# Values estimated by a neural network for materials that may not exist

| Formula | Space group | Theory | Vibrational free energy (298 K) [meV/atom] |
|---|---|---|---|
| MnGaTaO6 | P42nm | ML-r2SCAN+U | 53 |
| iron ditelluride (FeTe2) | R3m | ML-r2SCAN+rVV10 | -37 |
| BeV4ZnO12 | P1 | ML-r2SCAN | 52 |
| ScB2Rh3C | P63mc | ML-r2SCAN | 28 |